# Output of a DFT surrogate (not first-principles results)

ML-r²SCANh predicts that La2SiO3S2 in I4/m has a formation energy from the elements of -3.05 eV/atom.
ML-DFT-r2SCAN gives ScMgNiCu in F-43m a bulk modulus K of 98 GPa.
ML-DFT-r2SCAN gives a-SiBaOxNy (Si:Ba = 88:12, O:N = 43:57) (remark: a learned potential made the glass) a total dielectric constant (electronic + ionic) of 8.1.
ML-DFT-HSE06 gives ZnInGeS3 in Pmn21 a predicted band gap of 0.13 eV.
ML-DFT-r2SCAN predicts that Mg3TeO4Br2 in Amm2 has a hole effective mass of 2.26 mₑ.
ML-DFT-r2SCAN gives PdTi on an a-HfO2 substrate, interfacial oxygen 4.5 nm⁻² (remark: a learned potential made the glass) an unrelaxed work of adhesion of 3.83 J/m2.
ML-DFT-r2SCAN predicts that MgInTiN3 in Cc has a high-frequency dielectric constant ε∞ of 6.11.
ML-DFT-r2SCAN predicts that Mg2ScIn15Cu6 in Aea2 has an intraband plasma frequency of 4.68 eV.
ML-r²SCAN with HSE06 band edges gives Ir on the Mg site (IrMg) in MgTi2O2(PO4)2 in P2_1/c (remark: further charges may be stable) a (1+/0) thermodynamic transition level above the valence band edge of 3.32 eV.
ML-DFT-r2SCAN gives Ga in hcp Co at 450 K a grain boundary segregation free energy of -0.17 eV.
ML-DFT-r2SCAN gives the NaScHfO4 (021) surface in Pmc2_1 an ionization potential (IP) of 5.77 eV.
ML-HSE06 + spin-orbit coupling gives an Al0.5625Ga0.4375As0.8125Sb0.1875/GaSb0.9375As0.0625 heterostructure, strained to InP (110) (remark: this method failed a lab check) a conduction-band offset (second layer minus the first layer) of 0.02 eV.
ML-r²SCAN+rVV10 with HSE06 band edges predicts that Fm-3m BaSe(100) on R-3m KPrO2(0001) (remark: 4f levels left out) has a valence-band offset (film minus the substrate) of -1.81 eV.
ML-DFT-r2SCAN predicts that Cs6B2PbF14 in P-1 has a formation energy from the elements of -3.09 eV/atom.
ML-r²SCAN+rVV10 with HSE06 band edges predicts that the interface between Pb (111) and La2SiO5 (100) (X1 oxyorthosilicate type) has an n-type Schottky barrier of 2.72 eV.
ML-DFT-r2SCAN predicts that Zn3CuNi16Sn2 in C2/m has a G of 78 GPa.